Compound  Space group  Theory  B/G
In7Zn4Ba4F4  Immm, no. 71  ML-r2SCAN  2.14
LaNb4Mn5  P4/mmm  ML-r2SCAN  2.08
Ba3Mn2TiO9  P63/mmc  ML-r²SCAN+U  1.65
Ga10PdLa2  Pbam, no. 55  ML-r2SCAN  1.85